Machine-learning estimates, not calculations

compound & space group & case & functional & remark & result \\
\hline
3C-SiC & - & B on the Si sublattice as a nearest neighbour of the Be-on-Si substitution & surrogate HSE06 & shallow levels aren't counted & position of the 0/-1 level above the VBM 0.49 eV \\
zinc-blende GaSb & - & Nb on Ga's site next to a vacancy of Sb & ML-predicted HSE06 & shallow levels aren't counted & (+1/-1) level measured from the valence band maximum 0.3 eV \\
monoclinic HfO2 & P21/c & Be_Hf-H_i complex & surrogate HSE06 & - & stabilization energy of the pair in Be_Hf(-2) + H_i(+1) → Be_Hf–H_i(-1) 1.56 eV \\
zinc-blende InP & - & vacancy-mediated Re_In (V_In partner) with charge +1 & ML-r2SCAN & - & long-range migration barrier 2.37 eV \\
La2O3 & P-3m1 & Ni on interstitial sites in the +1 charge state, hexagonal & ML-HSE06 & - & migration barrier 0.64 eV \\
bulk 2H-WS2 & - & S vacancy beside Hf replacing a W atom & surrogate HSE06 & - & neutral-state association energy 0.35 eV \\
bulk 2H-WSe2 & - & Pt in interstitial configuration carrying total charge +2 & estimated r2SCAN & - & migration barrier 1.38 eV \\
fluorite CaF2 & - & N_i defect adjacent to a single Sc atom replacing Ca & ML-predicted HSE06 & shallow levels aren't counted & +1/0 level, VBM-referenced 3.59 eV \\